Provenance: each value below was estimated by a machine-learned model emulating the named method, and none was calculated or measured. Some random noise has been added.

The ML-estimated HSE06 number for the pair dissociation energy (energy needed to split the neutral pair into isolated neutral defects) of a complex of Pt substituting for Ge and substitutional Cu on the Si site at nearest-neighbour separation in SiGe is 0.1 eV.
With ML-estimated HSE06, the neutral-pair binding energy (positive when the pair is more stable than its separate neutral parts) for a complex of interstitial Sc and a single B atom replacing Ge at nearest-neighbour separation in SiGe, ordered as zinc blende (the real alloy is random) is 1.5 eV.
ML-estimated HSE06 predicts the total binding energy for the vacancy-centred BiB3V cluster in germanium (remark: all defects neutral) to be about 2.41 eV.
Within the ML-estimated HSE06 approximation, the binding energy (neutral pair relative to its separate neutral parts, positive if bound) for a complex of the Au_i defect and Sn on the Ge sublattice at nearest-neighbour separation in SiGe, ordered as zinc blende (the real alloy is random) takes the value about 0.0 eV.
ML-estimated HSE06 | the defect in silicon made by adding interstitial Co to a monovacancy with four Sb substituted in its first shell | neutral-interstitial binding energy | about 1.8 eV
As for Zn at an interstitial site adjacent to Na substituting for Si in SiGe, ordered as zinc blende (the real alloy is random), the binding energy (neutral pair relative to its separate neutral parts, positive if bound) with ML-estimated HSE06 comes out at 3.8 eV.
The ML-estimated HSE06 number for the overall binding energy of a cluster of three P and one Bi substituted next to a vacancy in Si (remark: all defects neutral) is 7.2 eV.
For a pair of adjacent defects in SiGe, ordered as zinc blende (the real alloy is random) comprising Mn substituting for Si and Mg occupying one Si site, the pair binding strength (energy by which the neutral pair lies below its separate neutral constituents) at the ML-estimated HSE06 level of theory is 0.8 eV.
In the case of SiGe containing Li at an interstitial site and substitutional Co on the Si site as nearest neighbours (remark: all defects neutral), the pairwise binding energy from ML-estimated HSE06 is 1.55 eV.
The short answer is that the ML-estimated HSE06 pair dissociation energy (energy needed to split the neutral pair into isolated neutral defects) for substitutional O in the first coordination shell of substitutional Cr in germanium is about 2.3 eV.
What does ML-estimated HSE06 give for the binding energy of the 1NN complex of a single S atom replacing Si with S at a site normally held by Si in SiGe (F-43m) (remark: all defects neutral)? 0.8 eV.
